# Neural-network predictions for known or invented materials (not simulated directly)

orthorhombic CaLa3Ir2 (Ibam, orthorhombic) / ML-DFT-r2SCAN / plasma frequency 2.6 eV
Mo(110) on LaScO3(100) / ML-r2SCAN+rVV10 with HSE06 band edges / electron barrier 1.7 eV
K4Mn6SiSnAs8 (Cmmm) / ML-r2SCAN+rVV10 / predicted band gap 0.2 eV
orthorhombic K2Te2O7 (Imma, orthorhombic) / ML-DFT-r2SCAN / predicted band gap 1.4 eV
YPt5Au (P4/mmm), (110) surface / ML-RPBE / adsorption energy of CO by RPBE -1.7 eV
tetragonal HfRhSn (I4/mmm, tetragonal) / ML-DFT-r2SCAN (remark: without LO-TO splitting) / highest zone-center phonon frequency 200 cm-1
Ge/Al0.5Ga0.5As0.75P0.25 on In0.125Ga0.875As(001) / ML-HSE06+SOC (remark: this method failed a lab check) / hole barrier from the first layer into the second 0.9 eV
Ca6Mg2Cd (P-62m) / ML-r2SCAN+rVV10 / shear modulus 10 GPa